ML-r²SCAN gives Co2PdCu in I4/mmm an interband part of Im ε(ω) at a photon energy of 0.75 eV of 46. ML-r²SCAN predicts that tetragonal Pd6ZnAs in P4/mmm, no. 123 has an interband part of Im ε(ω) at a photon energy of 0.75 eV of 43. ML-r²SCAN gives trigonal Zr3GaCN in P-3m1, no. 164 an interband part of Im ε(ω) at a photon energy of 0.75 eV of 40. ML-r²SCAN gives hexagonal Y3Sn3IrAuTi in P-6, no. 174 an interband part of Im ε(ω) at a photon energy of 0.75 eV of 24. ML-r²SCAN gives CaMgRhGa2 in I-4m2 an interband part of Im ε(ω) at a photon energy of 0.75 eV of 45. ML-r²SCAN predicts that tetragonal MnZrSi in P4/nmm, no. 129 has an interband part of Im ε(ω) at a photon energy of 0.75 eV of 37. ML-r²SCAN gives hexagonal Nb3N4 in P6_3/m, no. 176 an interband part of Im ε(ω) at a photon energy of 0.75 eV of 10. ML-r²SCAN gives trigonal CaPtMn3 in P31m, no. 157 an interband part of Im ε(ω) at a photon energy of 0.75 eV of 38. ML-r²SCAN gives tetragonal Ru2HfAl in P4/mmm, no. 123 an interband part of Im ε(ω) at a photon energy of 0.75 eV of 15. ML-r²SCAN predicts that rhombohedral Hf2VIr3 in R-3m, no. 166 has an interband part of Im ε(ω) at a photon energy of 0.75 eV of 44. ML-r²SCAN predicts that YAu4Al8 in I4/mmm has an interband part of Im ε(ω) at a photon energy of 0.75 eV of 53. ML-r²SCAN gives cubic Y2MnIr in Fm-3m, no. 225 an interband part of Im ε(ω) at a photon energy of 0.75 eV of 33. ML-r²SCAN predicts that CaMg4Rh2 in F-43m has an interband part of Im ε(ω) at a photon energy of 0.75 eV of 50. ML-r²SCAN gives monoclinic NbMn5Zn4 in C2/m, no. 12 an interband part of Im ε(ω) at a photon energy of 0.75 eV of 47. ML-r²SCAN gives orthorhombic Ca16Y3ScP8 in Cmmm, no. 65 an interband part of Im ε(ω) at a photon energy of 0.75 eV of 15. ML-r²SCAN predicts that Sc3PtGa2AlCu2 in Amm2 has an interband part of Im ε(ω) at a photon energy of 0.75 eV of 25. ML-r²SCAN gives tetragonal Ti10Zn8BPt2W4 in P4/mmm, no. 123 an interband part of Im ε(ω) at a photon energy of 0.75 eV of 50. ML-r²SCAN gives trigonal La3ZnGa2 in P-3m1, no. 164 an interband part of Im ε(ω) at a photon energy of 0.75 eV of 32. ML-r²SCAN predicts that monoclinic Mg16Ga9Ni4Ge3 in Cm, no. 8 has an interband part of Im ε(ω) at a photon energy of 0.75 eV of 59. ML-r²SCAN+rVV10 predicts that tetragonal AgTeAu2 in P4/mmm, no. 123 has an interband part of Im ε(ω) at a photon energy of 0.75 eV of 13. ML-r²SCAN gives Rh2GaSn in P4/mmm an interband part of Im ε(ω) at a photon energy of 0.75 eV of 28. ML-r²SCAN gives tetragonal Yb2NiIn8 in P4/mmm, no. 123 an interband part of Im ε(ω) at a photon energy of 0.75 eV of 71. ML-r²SCAN gives triclinic Ni2Al3Zn2 in P-1, no. 2 an interband part of Im ε(ω) at a photon energy of 0.75 eV of 34. ML-r²SCAN gives tetragonal Sr4RuW3 in P4/mmm, no. 123 an interband part of Im ε(ω) at a photon energy of 0.75 eV of 24. ML-r²SCAN gives monoclinic Mg6PdZn5 in P2/m, no. 10 an interband part of Im ε(ω) at a photon energy of 0.75 eV of 87. ML-r²SCAN gives AlPdIn2 in Cmcm an interband part of Im ε(ω) at a photon energy of 0.75 eV of 44. ML-r²SCAN gives tetragonal TiRuPdAl in P4mm, no. 99 an interband part of Im ε(ω) at a photon energy of 0.75 eV of 26. ML-r²SCAN predicts that monoclinic Mg4Ag2Ga5 in P2/m, no. 10 has an interband part of Im ε(ω) at a photon energy of 0.75 eV of 100. ML-r²SCAN predicts that Hf4Ti8Si2C in I4cm has an interband part of Im ε(ω) at a photon energy of 0.75 eV of 50. ML-r²SCAN gives tetragonal ScPd2Si2 in P4/nmm, no. 129 an interband part of Im ε(ω) at a photon energy of 0.75 eV of 29. ML-r²SCAN predicts that trigonal Zr10Si3Rh3 in P-3, no. 147 has an interband part of Im ε(ω) at a photon energy of 0.75 eV of 56. ML-r²SCAN predicts that monoclinic La3Ge3Si in C2/m, no. 12 has an interband part of Im ε(ω) at a photon energy of 0.75 eV of 36.